ML estimates for known or invented materials.

We ran ML-r²SCAN+rVV10 on MoTe₂ monolayer/In(101) and found that its unrelaxed interfacial cleavage energy is 0.45 J/m^2. When Na2 Pb1 S2 (space group Cm) is calculated with ML-r2SCAN, the K_0 is 24.8 GPa. We ran ML-r2SCAN on a (012)-oriented C₄H₄ClNOS surface (space group P2₁/c) and found that its valence band maximum below the vacuum level is 5.93 eV. When Ba1 La2 O5 Pd1 (space group P4/mbm) is calculated with ML-r2SCAN, the r2SCAN-calculated ε_inf is 5.16.